Estimates only: a machine-learned model predicted what each named method would give, and no value below is a calculation or measurement. Some random noise has been added.

We report the ML-r2SCAN interfacial work of separation (both surfaces relaxed, impurity retained by the one that binds it more strongly) for rock salt-type NbC(001) covered first with 0.18 ML of S and then with Ru(0001) (remark: not checked against measurements) as 1.0 J/m².
If you need the relaxed separation work for Al3Sc(111) on Ta2C(0001) (anti-CdI2 structure) with N at a coverage of 1/4 ML where the two meet (remark: this method has passed no lab check, and failed one on pairs that react), ML-r2SCAN+rVV10 gives 3.40 J/m².
According to ML-r2SCAN+rVV10, the relaxed film-substrate work of separation for Cu(111) on N-ended tungsten carbide-type TaN(10-12) with an amount of N equivalent to 0.40 ML between them (remark: this method has passed no lab check, and failed one on pairs that react) equals about 0.9 J/m².
The ML-r2SCAN functional places the work of separation (relaxed separated slabs minus the joined interface, per unit area, with the impurity on its preferred side) for an interface holding 9.8e14 atoms/cm² of C between Cu(111) and shcherbinaite-type V2O5(001) (remark: not checked against measurements) at about 0.3 J/m².
The predicted film-substrate work of separation (including relaxation, with the impurity remaining on the surface where it is more stable) for PtCoO2(11-20) (delafossite structure) coated with Pt(001), with 1.4e15 B atoms per square centimetre at the boundary (remark: this method has passed no lab check, and failed one on pairs that react), using ML-r2SCAN+rVV10, is 3.1 J/m².
ML-r2SCAN puts the work of separation (relaxed separated slabs minus the joined interface, per unit area, with the impurity on its preferred side) for an overlayer of Au(111) on SrO(001) (rock salt structure) with 0.17 ML of F at the buried interface (remark: not checked against measurements) at 0.5 J/m².
The ML-r2SCAN+rVV10 data give the relaxed separation energy per unit area for the Cu(001)/anti-anatase-type Mo2N(001) boundary decorated with S at an areal density of 5.5 nm^-2 (remark: this method has passed no lab check, and failed one on pairs that react) as 1.4 J/m².
